Estimated by a model fitted to DFT

At the surrogate hybrid DFT (HSE06) level, a C_La-Zn_La pair in rhombohedral perovskite lanthanum aluminate shows a binding energy of the complex ((C_La-Zn_La) (q = +3) formed from C_La (q = +2) + Zn_La (q = +1), positive if bound) of 0.99 eV.
According to ML-hybrid DFT (HSE06), N on C's site next to Pt on C's site in 4H-SiC [P63mc] (remark: shallow levels aren't counted) has a charge-state transition level (+3/+2) under the CBM of 2.84 eV.
According to surrogate hybrid DFT (HSE06), an As_O-Ta_Zr pair in baddeleyite (zirconia) has a binding energy of the complex ((As_O-Ta_Zr) (q = 0) formed from As_O (q = -1) + Ta_Zr (q = +1), positive if bound) of 0.6 eV.
According to surrogate hybrid DFT (HSE06), a Be_i-Mn_i pair in zincblende gallium phosphide [F-43m] has a binding energy of the complex ((Be_i-Mn_i) (q = +2) formed from Be_i (q = +2) + Mn_i (q = 0), positive if bound) of 0.46 eV.
At the ML-hybrid DFT (HSE06) level, a S_O-Zn_Al pair in alpha-alumina shows a binding energy of the complex (neutral pair from neutral constituents, positive if bound) of 1.69 eV.
According to ML-estimated hybrid DFT (HSE06), a F_O-Te_O pair in ferroelectric orthorhombic hafnium oxide (remark: shallow levels aren't counted) has a charge-state transition level (−1/−3) under the CBM of 0.44 eV.
According to estimated hybrid DFT (HSE06), a Nb_Ga-F_i pair in IGZO (InGaZnO4) [P2/m] (compositionally ordered alloy) has a binding energy of the complex (neutral pair from neutral constituents, positive if bound) of 3.06 eV.
According to ML-hybrid DFT (HSE06), a Mg_Hf-Na_Zr pair in ordered Hf0.5Zr0.5O2 [Pc] (compositionally ordered alloy) has a binding energy of the complex ((Mg_Hf-Na_Zr) (q = -1) formed from Mg_Hf (q = 0) + Na_Zr (q = -1), positive if bound) of 1.41 eV.
According to ML-predicted DFT (r2SCAN), N_i migration in orthorhombic yttrium fluoride (singly negative) has a migration barrier of 0.81 eV.
At the ML-hybrid DFT (HSE06) level, a Hf_Ga-Li_Ga pair in wurtzite gallium nitride shows a binding energy of the complex (neutral pair from neutral constituents, positive if bound) of 3.36 eV.
According to ML-DFT (r2SCAN), vacancy-mediated Nb diffusion on the In sublattice in zincblende indium phosphide (singly negative) has a migration barrier of 1.81 eV.
At the ML-estimated hybrid DFT (HSE06) level, S on C's site next to interstitial F in C [Fd-3m] shows a binding energy of the complex (neutral pair from neutral constituents, positive if bound) of 5.6 eV.